Properties predicted by machine learning for known or invented materials (not calculations):

With ML-r²SCAN+rVV10, we obtain for Rb2YNpSe4 (P2/m) an electron band mass of 0.50 m0. With ML-r²SCAN, we obtain for B1 In1 S3 (P61) an electron band mass of 0.93 m0. With ML-r²SCAN+rVV10, we obtain for NaCl·H2O (Pmma) an electron band mass of 0.45 m0. With ML-r²SCAN+rVV10, we obtain for Cs1 I6 K5 (C2/m) an electron band mass of 0.34 m0. Calculations on Cl1 O11 P3 Sn3 (R3) with ML-r²SCAN+rVV10 yield an electron band mass of 1.74 m0. Calculations on C5H10N2O5 (Fd-3m) with ML-r²SCAN+rVV10 yield an electron band mass of 5.7 m0. Calculations on Be1 La1 N3 Th1 (P21/m) with ML-r²SCAN yield an electron band mass of 0.56 m0. Calculations on O8 Ra1 V2 Zr1 (P-3m1) with ML-r²SCAN yield an electron band mass of 1.34 m0. Calculations on HgC2NH2Cl2 (P-1) with ML-r²SCAN+rVV10 yield an electron band mass of 1.62 m0. With ML-r²SCAN, we obtain for Au5 K3 Na2 O10 (P-1) an electron band mass of 1.97 m0. With ML-r²SCAN, we obtain for Ce1 Fr2 O3 (Cmcm) an electron band mass of 18.2 m0. Calculations on C10H10F2O4Cr2 (P-1) with ML-r²SCAN+rVV10 yield an electron band mass of 8.0 m0. Calculations on Cs2LiAsS4 (Cc) with ML-r²SCAN yield an electron band mass of 1.25 m0. Calculations on Na2 Pb3 S6 U1 (C2/m) with ML-r²SCAN+rVV10 yield an electron band mass of 10.6 m0. With ML-r²SCAN+rVV10, we obtain for Ca1 Ge2 Te3 (Immm) an electron band mass of 0.178 m0. With ML-r²SCAN+rVV10, without spin-orbit coupling, over all directions, we obtain for C25H25BrO5 (P1) an electron band mass of 11.1 m0. With ML-r²SCAN+rVV10, we obtain for Cs1 K2 Sb1 Se4 (I-42m) an electron band mass of 0.75 m0. With ML-r²SCAN, we obtain for CsTmP4O12·6H2O (C2/c) an electron band mass of 0.52 m0. Calculations on B2 Ba1 Ge1 O6 (R-3) with ML-r²SCAN, without spin-orbit coupling, over all directions yield an electron band mass of 0.88 m0. With ML-r²SCAN+rVV10, we obtain for Br4 Cs2 F2 Se1 (I4/mmm) an electron band mass of 0.59 m0. With ML-r²SCAN, we obtain for B2 Ba1 Mg1 O6 Ra1 (C2/c) an electron band mass of 0.51 m0. With ML-r²SCAN, we obtain for Be1 Li2 O4 Ti1 (I-4) an electron band mass of 4.6 m0. With ML-r²SCAN, we obtain for RaCeAgSbO5 (P21/m) an electron band mass of 21.2 m0. Calculations on Cl3 Hg1 Ir1 (P-1) with ML-r²SCAN+U+rVV10 yield an electron band mass of 1.20 m0. With ML-r²SCAN+rVV10, we obtain for C12H8CdS8 (C2/c) an electron band mass of 3.6 m0. With ML-r²SCAN+rVV10, we obtain for Cl6 Ir1 Rb2 Tl1 (Fm-3m) an electron band mass of 0.60 m0. With ML-r²SCAN, we obtain for Rh(SeO4)F (P-1) an electron band mass of 1.78 m0. Calculations on AsPO4 (C222) with ML-r²SCAN+U yield an electron band mass of 1.39 m0. Calculations on Ag3 La3 O8 Zr1 (R-3m) with ML-r²SCAN yield an electron band mass of 0.72 m0. Calculations on C8H8I2NO2Rh (P-1) with ML-r²SCAN+rVV10 yield an electron band mass of 4.3 m0. With ML-r²SCAN+U, we obtain for Cr1 O6 Ti1 Y2 (P21/c) an electron band mass of 2.10 m0. Calculations on CsZrAg29Sn4Te21 (R3) with ML-r²SCAN+rVV10 yield an electron band mass of 0.41 m0.